Machine-learning estimates for known or invented materials:

ML-DD-RSH-CAM predicts that Ta on Gd's site in GdTaO4 [P2/c] (remark: further charges may be stable) has a charge-state transition level (+1/0) under the CBM of 1.42 eV. ML-HSE gives O on Sb's site in Ca3Sb2 [P-3m1] (remark: further charges may be stable) a charge-state transition level (+1/0) under the CBM of 0.39 eV. ML-DD-RSH-CAM gives a Ni-on-Be substitution in tetragonal beryllium cadmium titanium arsenide BeCdTi2As4 [I-4] (remark: further charges may be stable) a charge-state transition level (+1/0) under the CBM of 1.12 eV. ML-r2SCAN with HSE06 band edges gives a vacancy on the Si sublattice in monoclinic Th2La2SiO9 [C2/m] (remark: further charges may be stable) a charge-state transition level (+1/0) under the CBM of 4.26 eV. ML-DD-RSH-CAM gives a La-on-Sr substitution in tetragonal strontium gallium niobium oxide Sr2GaNbO6 [I4/m] (remark: further charges may be stable) a charge-state transition level (+1/0) under the CBM of 1.00 eV. ML-r2SCAN with HSE06 band edges predicts that a Se-on-P substitution in rhombohedral aluminum gallium phosphide AlGaP2 [R3m] (remark: further charges may be stable) has a charge-state transition level (+1/0) under the CBM of 0.02 eV. ML-HSE predicts that a vacancy on the O sublattice in trigonal silver indium molybdenum oxide AgInMo3O8 [P3m1] (remark: further charges may be stable) has a charge-state transition level (+1/0) under the CBM of 1.52 eV. ML-r2SCAN with HSE06 band edges gives a F-on-S substitution in tetragonal BeAg2GeS4 [I-4] (remark: further charges may be stable) a charge-state transition level (+1/0) under the CBM of 1.51 eV.